ML estimates for materials that may not exist (not calculations).

- Ca6TcO8 (Fm-3m, no. 225): ML-DFT-HSE06 clamped-ion dielectric permittivity ε(∞) 3.51
- La3Mo2O10 (P1, no. 1): ML-r2SCAN+U and HSE06 clamped-ion dielectric permittivity ε(∞) 4.56
- Ba2Ti3O8 (Pmmn, no. 59): ML-DFT-HSE06 clamped-ion dielectric permittivity ε(∞) 4.37
- Rb3GdSc2WO9 (I-42d, no. 122): ML-DFT-r2SCAN clamped-ion dielectric permittivity ε(∞) 3.88
- BaMgInSbS3O15 (P-4): ML-DFT-HSE06 clamped-ion dielectric permittivity ε(∞) 2.77
- cadmium hexacyanoruthenate(II) (Cd2Ru(CN)6) (P-31m, no. 162): ML-DFT-HSE06 clamped-ion dielectric permittivity ε(∞) 3.52
- Mg4Ge4Te3SeO24 (P-31c, no. 163): ML-DFT-r2SCAN high-frequency dielectric constant ε∞ (r2SCAN) 3.68
- In2N3H3 (P4212, no. 90): ML-DFT-r2SCAN clamped-ion dielectric permittivity ε(∞) 4.91
- Ba3Sr4O7 (R-3m, no. 166): ML-DFT-r2SCAN high-frequency dielectric constant ε∞ (r2SCAN) 3.68
- Pr2W3O12 (C2/c, no. 15): ML-DFT-r2SCAN high-frequency dielectric constant ε∞ (r2SCAN) 3.73
- MgCa2O5 (Cc): ML-r2SCANh clamped-ion dielectric permittivity ε(∞) 2.95
- Ag3Mg2P5O16 (P2/c): ML-DFT-r2SCAN clamped-ion dielectric permittivity ε(∞) 2.86